Estimated by a model fitted to DFT

compound & system & functional & binding energy (positive if they attract) (In_Ga(0) + Mo_Ga(+1) → In_Ga–Mo_Ga(+1)) [eV] \\
\hline
zinc-blende gallium(III) phosphide & Mo$_{\mathrm{Ga}}$–In$_{\mathrm{Ga}}$ center & ML-predicted HSE06 & 0.09 \\